## Ca2MnMgO6 (Pmma)
ML-r²SCAN+U results
elastic stiffness C13: 90 GPa